Learned estimates of DFT results for possibly hypothetical materials (not calculations)

ML-r2SCAN predicts that AlBiO3 (space group No. 14) has an average lattice thermal conductivity κL at room temperature without isotope scattering (Boltzmann transport equation, r2SCAN) of 2.83 W m-1 K-1.
ML-r2SCAN gives SrPdIn5 (space group No. 123) an intraband plasma frequency of 5.57 eV.
ML-r²SCAN+U gives Al8Ni3MoO20 (space group No. 148) (T = 300 K) an isotopically pure κph of 11.9 W m-1 K-1.
ML-r2SCAN gives the neutral N vacancy in ScHfN2 (space group No. 164) (μ_N at the N-rich limit) an E_form of 4.31 eV.
ML-HSE06 gives Ba2SrH4Cl2 (space group No. 139) a high-frequency relative permittivity of 3.45.
ML-HSE06 on a learned potential's paths predicts that Ra vacancy hopping in Ra2ZrTiO6 (space group No. 225) (ion charge: 2, path: the easiest) has a barrier height for migration of 4.52 eV.
ML-r2SCAN predicts that AuNi on amorphous HfSiO4 (remark: a learned potential made the glass; this method failed a lab check) has a Φm,eff of 4.88 eV.
ML-r2SCAN predicts that an amorphous SiO2/HfO2 stack with an oxide layer whose cations are 50% aluminum and 50% yttrium at a combined areal density of 3.6×10¹⁴ cm⁻² (remark: a learned potential made the glass; this method failed a lab check; the HfO2 is largely crystalline) has a Vt shift of -0.171 V.